crystal  symmetry  case  functional  remark  (0/-1) level relative to the valence band maximum [eV]
titanium oxide (TiO2)  Pbca  vanadium-on-titanium substitution  ML-r2SCAN with HSE06 band edges  further charges may be stable  2.94
Li2ZnSiTe4  I-4  Li_Zn  ML-r2SCAN+rVV10 with HSE06 band edges  further charges may be stable  0.27
CaP2O6  P-31m  Cr_P  ML-DD-RSH-CAM  further charges may be stable  3.30
Cu2GeTe3  Cc  Mn_Cu  ML-HSE06  further charges may be stable  0.51
barium selenide (BaSe2)  C2/c  Te_Se  ML-HSE06  further charges may be stable  1.68
cadmium beryllium selenide (CdBeSe2)  Pna2_1  Ag_Cd  ML-HSE06  further charges may be stable  0.53
Pt4SeS3  P-4m2  Li_Pt  ML-r2SCAN with HSE06 band edges  further charges may be stable  0.09
Ta4VO5(AsO4)5  P4/n  O_i  ML-r2SCAN with HSE06 band edges  further charges may be stable  2.57
Cd2Mo7SeS8O7  P6_3mc  V_S  ML-DD-RSH-CAM  further charges may be stable  1.52
BaSr2MgSi2O8  P-3m1  Te_Mg  ML-HSE06  further charges may be stable  5.19
Ag2HgGeTe2Se2  C2  V_Hg  ML-r2SCAN+rVV10 with HSE06 band edges  further charges may be stable  0.08
ZnGa2GeN4  I-42m  Mg on Ga's site  ML-r2SCAN with HSE06 band edges  further charges may be stable  0.31
Si5O(PO4)6  R-3  Te on O's site  ML-HSE06  further charges may be stable  6.11
Cu2ZnSiSe2S2  C2  Cr on Zn's site  ML-r2SCAN with HSE06 band edges  further charges may be stable  1.67
titanium sulfide (TiS2)  P-3m1  N_S  ML-HSE06  further charges may be stable  0.00
magnesium cadmium telluride (MgCd3Te4)  P-43m  Zn_Mg  ML-HSE06  further charges may be stable  2.39
AgAl3P2Se2  P-4m2  P_Se  ML-r2SCAN+rVV10 with HSE06 band edges  further charges may be stable  1.03
Ca2InPN4  Pmn2_1  Ca_In  ML-HSE06  further charges may be stable  0.42
yttrium scandium selenide (YSc3Se6)  P2_1/m  Te_Se  ML-HSE06  further charges may be stable  1.48
zirconium tin fluoride (ZrSnF6)  P2/c  Sc_Zr  ML-r2SCAN+rVV10 with HSE06 band edges  further charges may be stable  1.38
magnesium aluminum sulfide (MgAl2S4)  Cmcm  Mg_Al  ML-r2SCAN with HSE06 band edges  further charges may be stable  0.92
Ba4Si2O7F2  P21/c  Ba vacancy  ML-HSE06  further charges may be stable  0.80
ScPSe3S  P-1  C_S  ML-DD-RSH-CAM  further charges may be stable  1.54
barium tungsten oxide (BaWO4)  I4_1/a  Rh_O  ML-HSE06  further charges may be stable  3.89
Ba3Ca2O5  P1  Cs on Ba's site  ML-r2SCAN with HSE06 band edges  further charges may be stable  0.75
sodium niobium oxide (NaNbO3)  Pnma  Ni_Na  ML-r2SCAN with HSE06 band edges  further charges may be stable  3.57
indium gallium arsenide (InGa3As4)  P-43m  V_As  ML-DD-RSH-CAM  further charges may be stable  0.91
calcium cadmium oxide (Ca4CdO5)  I4/m  V_Cd  ML-HSE06  further charges may be stable  0.63
lanthanum zinc tin oxide (La2ZnSnO6)  P2_1/c  V_O  ML-r2SCAN with HSE06 band edges  further charges may be stable  4.30
Al2GeSe  I-42d  Cl_Se  ML-HSE06  further charges may be stable  1.54
AgAlGeO4  I-4  N_O  ML-r2SCAN with HSE06 band edges  further charges may be stable  2.47